amorphous SiO2/HfO2 stack with a layer of indium oxide at a cation areal density of 10.9×10¹⁴ cm⁻² / ML-r²SCAN (remark: a learned potential made the glass; this method failed a lab check; the HfO2 is largely crystalline) / threshold-voltage change (ΔVTH) -0.168 V
YCu2O4(100) slab [#15] / ML-r²SCAN / ionization potential 5.20 eV
RhSnF7 [P21] / ML-r²SCAN (remark: without LO-TO splitting) / highest optical phonon frequency at Γ 671 cm^-1
GaSc6As4 [P-6m2] / ML-r²SCAN / rigidity modulus 50 GPa
Y4In3B3Mo6O33 [#107], native B interstitial, growth conditions most conducive to defect formation / ML-r2SCAN with HSE06 band edges (remark: further charges may be stable) / formation energy for EF in the middle of the band gap 0.92 eV
MgHg2SrTe4 [I-42m], N on Te's site, in the growth that favours it most / ML-r2SCAN+rVV10 with HSE06 band edges (remark: further charges may be stable) / formation energy for EF in the middle of the band gap 3.57 eV
Cs3BaTe3 [C2/m] / ML-r2SCAN+rVV10 / rigidity modulus 5.6 GPa
Ca3InP3(001) slab [#62], from the bulk band edges / ML-r2SCAN+rVV10 / ionization potential 2.66 eV